At the ML-r2SCAN meta-GGA level, InAlAs2(001) with a PtSn overlayer shows an energy per unit interface area of 0.79 J/m^2.
At the ML-r2SCAN meta-GGA level, amorphous Ti47Ta34La19 oxide (remark: a learned potential made the glass) shows a static dielectric constant ε_0 of 24.8.
According to an ML model of the study of adsorption in HSE06+D4 (starting from r²SCAN's structures), the (11-20) surface plane of hexagonal AlInO3 [P63/mmc, no. 194] has an adsorption energy ΔE_F calculated with HSE06+D4 of 0.65 eV.
At the ML model of a dielectric-dependent hybrid+SOC level, the junction between β-(Al0.625Ga0.375)2O3 and β-(Al0.25Ga0.75)2O3, coherently strained to (001)-oriented β-Al1.25In0.5Ga0.25O3 (remark: this method failed a lab check) shows a valence band offset ΔE_v (positive if lower in β-Al0.5Ga1.5O3) of -0.21 eV.
At the ML-r2SCAN meta-GGA level, the (021) surface plane of orthorhombic Ir3Sr2Si5 [Ibam, no. 72] shows a work function φ of 3.71 eV.
According to ML-HSE06 hybrid DFT, rhombohedral Th6K7H31 [R3, no. 146] has a predicted E_gap of 3.34 eV.
At the ML-r²SCAN+rVV10 level, glassy Se0.51Si0.18Ga0.17S0.14 (remark: a learned potential made the glass) shows a formation energy E_f of -0.48 eV per atom.
At the ML-r²SCANh level, rhombohedral AuGa2Nb9N18 [R32, no. 155] shows a static dielectric constant ε_0 of 64.4.
According to ML-r²SCAN+rVV10, hexagonal Ca3TeSe2 [P63/mmc, no. 194] has an effective mass of electrons of 0.46 mₑ.
According to ML-r²SCAN+rVV10, tetragonal MgCdSe2 [I-42d, no. 122] (T/K = 300) has a κ_lat without phonon-isotope scattering of 5.5 W/(m·K).
At the ML-r2SCAN meta-GGA level, the neutral O vacancy (VO) in monoclinic Os2Sr3O10 [C2/m, no. 12] (μ_O at the O-rich limit) shows a formation enthalpy of 1.22 eV.
According to ML-r2SCAN meta-GGA, trigonal Hf2RbO4F2 [P3221, no. 154] has a shear modulus μ of 50 GPa.